Formula & Symmetry & Functional & Remark & Result \\
\hline
Na$_3$RbS$_2$ & Ibam & ML-r2SCAN meta-GGA & - & static dielectric constant 7 \\
SrAl$_2$Sn$_2$ & R$\bar{3}$m & ML-r2SCAN meta-GGA & - & estimated band gap 0.0 eV \\
KNb$_{0.75}$Ta$_{0.25}$O$_3$/NaSbO$_3$ interface on a (001) K$_{0.5}$Ag$_{0.5}$NbO$_3$ substrate & - & an ML model of a dielectric-dependent hybrid + spin-orbit coupling & this method failed a lab check & electron barrier from the first layer into the second -0.7 eV \\
AcInSe$_3$ & P2$_1$/m & ML-r2SCAN meta-GGA & - & shear modulus 19 GPa \\